monoclinic strontium lanthanum cesium selenide SrLaCsSe3 (space group P2_1/m, No. 11), at 300 kelvin by ML-r2SCAN+rVV10 -> isotopically pure lattice thermal conductivity 1.47 W/mK